A fitted model's guesses for materials that may not exist (not calculations)

Calculations on triclinic AgNbS4 (P1) with ML-r²SCAN yield a high-frequency dielectric constant ε_∞ (r2SCAN) of 8.4.